Estimates for ideal, clean interfaces

* Fd-3m YNi2(110) on P6/mmm TiB2(10-11): estimated r2SCAN+rVV10 work of separation 3.84 J/m²
* pyrochlore bismuth ruthenate (110) grown on rhombohedral barium hexafluorostannate (01-12): estimated r2SCAN+rVV10 (remark: this method failed a lab check: work of separation) work of separation 0.96 J/m²
* hexagonal niobium diboride (10-11) grown on hexagonal carbon(0001): estimated r2SCAN+rVV10 work of separation 0.4 J/m²
* I4/mmm WSi2(110) on P63/mmc ZrNi3(0001): estimated r2SCAN+rVV10 work of separation 4.45 J/m²
* Pm-3m SmRh(111) on Pnnm PtGe2(010): estimated r2SCAN+rVV10 work of separation 2.94 J/m²
* bcc lithium(110) grown on cubic HfW₂(110): estimated r2SCAN+rVV10 work of separation 2.3 J/m²
* hexagonal nickel arsenide (10-10) grown on monoclinic niobium ditelluride (10-1): estimated r2SCAN+rVV10 work of separation 0.56 J/m²
* B2 PrMg(110) grown on tantalum nitride (11-20) [P-62m]: estimated r2SCAN+rVV10 work of separation 2.91 J/m²
* Fm-3m ZrC(100) on Fm-3m SrSe(100): estimated r2SCAN+rVV10 (remark: this method failed a lab check: work of separation) work of separation 0.59 J/m²
* rhombohedral PtTe(0001) grown on tetragonal potassium tetrachloroplatinate (201): estimated r2SCAN+rVV10 (remark: this method failed a lab check: work of separation) work of separation 0.2 J/m²
* fcc cobalt(111) grown on bcc cesium(100): estimated r2SCAN+rVV10 work of separation 1.15 J/m²
* P-3m1 SnS2(0001) on Pmn21 Cu2ZnSiS4(010): estimated r2SCAN+rVV10 work of separation 0.36 J/m²
* CrB-type nickel monoboride (010) grown on orthorhombic Cu₃Sn(001): estimated r2SCAN+rVV10 work of separation 2.2 J/m²
* MAX-phase Ti₂GaN(0001) grown on α-MoB(001): estimated r2SCAN+rVV10 work of separation 5.44 J/m²
* cerium(001) on a titanium monosilicide (210) (FeB type) substrate: estimated r2SCAN+rVV10 (remark: this method has passed no lab check, and failed one on pairs that react) work of separation 2.37 J/m²
* cubic indium antimonide (100) grown on cubic Ca₃SnO(100): estimated r2SCAN+rVV10 work of separation 1.05 J/m²